orthorhombic MnTiHf2O8 (No. 72), V_Hf migration, ion charge: 4, path: the easiest
functional: ML-HSE06 on a learned potential's paths
migration barrier Em: 2.78 eV